Predictions of a model fitted to DFT for possibly hypothetical materials (not simulated directly):

the Mn6Hg3IrRh5 (10-10) surface (P3) was studied in ML-r²SCAN, where its surface energy equals 1.42 J/m2. Within ML-PBEsol, the ordered Hf0.8Zr0.2N (107) surface (I4/mmm) is found to have a surface energy of 1.88 J/m2. the GdNiAl4 (0001) surface (P-3m1) was studied in ML-r²SCAN, where its surface energy equals 1.48 J/m2. Within ML-r²SCAN, the Ba3Lu4O9 (02-27) surface (R3) is found to have a surface energy of 1.13 J/m2.